Surrogate-model predictions

wurtzite GaN (P63mc), Te on N's site next to interstitial O / ML-predicted DFT-HSE06 / binding energy of the complex (positive if bound) for Te_N^+1 + O_i^-2 -> (Te_N–O_i)^-1: 1.47 eV
diamond-cubic Ge (Fd-3m), In on Ge's site next to Te on Ge's site / estimated DFT-HSE06 / binding energy of the complex (positive if bound) for In_Ge^-1 + Te_Ge^+2 -> (In_Ge–Te_Ge)^+1: 0.89 eV
4H-SiC, substitutional S impurity at the C site adjacent to a substitutional Ga impurity at the C site (SC–GaC) / ML-predicted DFT-HSE06 / binding energy of the complex (positive if bound) for neutral defects: 2.15 eV
monoclinic HfO2, substitutional Ti impurity at the Hf site adjacent to a substitutional B impurity at the Hf site (TiHf–BHf) / ML-estimated DFT-HSE06 / binding energy of the complex (positive if bound) for neutral defects: 0.32 eV
zincblende GaAs, F interstitial defect adjacent to a substitutional Be impurity at the Ga site (F_i–Be_Ga) / ML-DFT-HSE06 / binding energy of the complex (positive if bound) for Fermi level in the middle of the gap: -0.22 eV
2H-MoS2, F interstitial defect adjacent to a substitutional Nb impurity at the Mo site (F_i–Nb_Mo) / ML-DFT-HSE06 / binding energy of the complex (positive if bound) for Nb_Mo^-1 + F_i^-1 + h⁺ -> (Nb_Mo–F_i)^-1: 0.02 eV
ordered Hf0.5Zr0.5O2 (Pc), substitutional La impurity at the Hf site adjacent to a substitutional Cu impurity at the Zr site (LaHf–CuZr), alloy in an ordered configuration / estimated DFT-HSE06 / binding energy of the complex (positive if bound) for Cu_Zr^-2 + La_Hf^-1 -> (Cu_Zr–La_Hf)^-3: 0.12 eV
wurtzite AlN (P63mc), As on N's site next to interstitial N / estimated DFT-HSE06 / binding energy of the complex (positive if bound) for As_N^0 + N_i^-3 -> (As_N–N_i)^-3: 0.45 eV
zircon-type ZrSiO4, substitutional In impurity at the Zr site adjacent to a substitutional In impurity at the Si site (InZr–InSi) / ML-DFT-HSE06 / binding energy of the complex (positive if bound) for Fermi level at the valence band maximum: 0.4 eV
zinc-blende InP (F-43m), As on P's site next to P on In's site / ML-estimated DFT-HSE06 / binding energy of the complex (positive if bound) for As_P^0 + P_In^+2 -> (As_P–P_In)^+2: 0.18 eV
rutile (TiO2), substitutional Li impurity at the Ti site adjacent to a substitutional Al impurity at the Ti site (LiTi–AlTi) / ML-predicted DFT-HSE06 / binding energy of the complex (positive if bound) for Al_Ti^0 + Li_Ti^-1 -> (Al_Ti–Li_Ti)^-1: 0.51 eV
m-ZrO2, O monovacancy adjacent to a substitutional Be impurity at the Zr site (VO–BeZr) / surrogate DFT-HSE06 / binding energy of the complex (positive if bound) for Be_Zr^-2 + V_O^+2 -> (Be_Zr–V_O)^0: 2.02 eV
θ-Al2O3, substitutional Ti impurity at the Al site adjacent to a substitutional C impurity at the Al site (TiAl–CAl) / surrogate DFT-HSE06 / binding energy of the complex (positive if bound) for C_Al^-1 + Ti_Al^0 -> (C_Al–Ti_Al)^-1: 0.81 eV
hexagonal La2O3 (P-3m1), In on La's site next to Se on O's site / ML-DFT-HSE06 / binding energy of the complex (positive if bound) for In_La^0 + Se_O^+6 -> (In_La–Se_O)^+6: 1.18 eV
wurtzite ZnO (P6_3mc), C interstitial defect adjacent to a substitutional Re impurity at the Zn site (C_i–Re_Zn) / ML-estimated DFT-HSE06 / binding energy of the complex (positive if bound) for neutral defects: 0.79 eV
low quartz (SiO2), Si monovacancy adjacent to a substitutional Be impurity at the Si site (VSi–BeSi) / surrogate DFT-HSE06 / binding energy of the complex (positive if bound) for Be_Si^+1 + V_Si^0 -> (Be_Si–V_Si)^+1: 2.57 eV